According to ML-r2SCAN meta-GGA, the TiMoN2(112) surface (No. 62) has a work function Φ of 4.11 eV. At the ML-r2SCAN meta-GGA level, the V2Ir2Pd(111) surface (No. 127) shows a work function Φ of 4.53 eV. At the ML-GGA-PBEsol level, the Cr3MgO(111) surface (No. 221) shows a work function Φ of 4.52 eV. According to ML-r2SCAN meta-GGA, the Ru6Ag5Sb(113) surface (No. 47) has a work function Φ of 4.60 eV. According to ML-r²SCAN+rVV10, the ordered TmS0.8Te0.2(001) surface (No. 140) has a work function Φ of 3.04 eV. According to ML-r2SCAN meta-GGA, the TiV3N4(110) surface (No. 221) has a work function Φ of 3.51 eV. According to ML-GGA-PBEsol, the (001) surface of La3AsN (C2/m) has a work function Φ of 2.83 eV. According to ML-r2SCAN meta-GGA, the fcc Al(111) surface has a work function Φ of 4.12 eV. According to ML-r2SCAN meta-GGA, the Ca4RhO6(01-15) surface (No. 167) has a work function Φ of 3.37 eV. According to ML-r2SCAN meta-GGA, the LaEr2Si6(112) surface (No. 141) has a work function Φ of 3.91 eV. At the ML-r2SCAN meta-GGA level, the (110) surface of Zr2MnGe (Fm-3m) shows a work function Φ of 3.89 eV. At the ML-r2SCAN meta-GGA level, the Ir4RuSi3(102) surface (No. 140) shows a work function Φ of 5.00 eV.